Surrogate-model predictions

* C11b TaNi₂ (110) on hexagonal WN (0001): surrogate r2SCAN+rVV10 interfacial work of separation 5.8 J/m^2
* cubic LaZn (110) on t-ZrO₂ (001): surrogate r2SCAN+rVV10 (remark: this method failed a lab check: work of separation) interfacial work of separation 1.6 J/m^2
* cubic Li₂S (111) on B1 LiH (100): surrogate r2SCAN+rVV10 interfacial work of separation 0.3 J/m^2
* RuAl(110) on TiO2(110) (rutile structure): surrogate r2SCAN+rVV10 (remark: this method failed a lab check: a work of adhesion's change between two substrates) interfacial work of separation 1.6 J/m^2
* Fm-3m ThGe(100) on Pca21 PtGeSe(010): surrogate r2SCAN+rVV10 (remark: this method failed a lab check: work of separation) interfacial work of separation 1.4 J/m^2
* fcc Cu (100) on orthorhombic Cu₃Sn (001): surrogate r2SCAN+rVV10 interfacial work of separation 2.5 J/m^2
* I41/amd MoB(001) on F-43m BP(110): surrogate r2SCAN+rVV10 (remark: this method failed a lab check: work of separation) interfacial work of separation 2.5 J/m^2
* hexagonal CdSe (11-20) on trigonal GeO₂ (10-11): surrogate r2SCAN+rVV10 interfacial work of separation 0.7 J/m^2
* Fm-3m TaC(100) on R-3c PrAlO3(10-14): surrogate r2SCAN+rVV10 (remark: this method failed a lab check: work of separation) interfacial work of separation 1.1 J/m^2
* Fm-3m Pt(110) on F-43m BN(110): surrogate r2SCAN+rVV10 (remark: this method failed a lab check: work of separation) interfacial work of separation 2 J/m^2
* orthorhombic BiNbO₄ (010) on TiO₂ (101) [I4₁/amd]: surrogate r2SCAN+rVV10 interfacial work of separation 0.4 J/m^2
* cubic ZrMo₂ (111) on cubic TaIr₃ (111): surrogate r2SCAN+rVV10 interfacial work of separation 5.9 J/m^2
* body-centered cubic Ag₃PO₄ (100) on cubic RbI (100): surrogate r2SCAN+rVV10 interfacial work of separation 0.6 J/m^2
* ZnF₂ (110) (rutile type)/RuAl (110) interface: surrogate r2SCAN+rVV10 (remark: this method failed a lab check: a work of adhesion's change between two substrates) interfacial work of separation 0.9 J/m^2
* B2 TbZn (110) on cubic YbHg (100): surrogate r2SCAN+rVV10 interfacial work of separation 2.1 J/m^2
* orthorhombic Cu₂SnTe₃ (101) on face-centered cubic Rh (111): surrogate r2SCAN+rVV10 interfacial work of separation 2.4 J/m^2